compound & symmetry & system & theory & remark & result \\
\hline
La₂O₂Se & I4/mmm & - & ML-DFT (r2SCAN) & - & mean linear CTE at 300 K 11.2 ppm/K \\
Ba₀.₅Ca₀.₅SnO₃/AgTaO₃ grown on KTaO₃(001) & - & - & an ML model of a dielectric-dependent hybrid+SOC & this method failed a lab check & conduction band offset ΔEc (positive if lower in Ba₀.₅Ca₀.₅SnO₃) 0.16 eV \\
BaCa₂Sb₂ & P-3m1 & (01-14)-oriented surface, from the bulk band edges & ML-hybrid DFT (HSE06) & - & ionization potential 4.00 eV \\
amorphous Si54Hf30B16 oxynitride with 48% N & - & - & ML-r2SCAN+rVV10 & a learned potential made the glass & formation energy relative to the pure elements -2.14 eV/atom \\